Rough figures, taken from calculations and perturbed at random

1. HfO2 (space group Pca21), vacancy-mediated Sn_Hf (V_Hf partner) in charge state -4, polar orthorhombic: approximate r2SCAN (remark: The r2SCAN search in the smaller supercell gave a path whose top lies 0.5 eV above this path's highest saddle in that same cell; The r2SCAN search in 96 sites also met a path whose top is at only about 2.2 eV) migration barrier (along [0 0 1]) 2.52 eV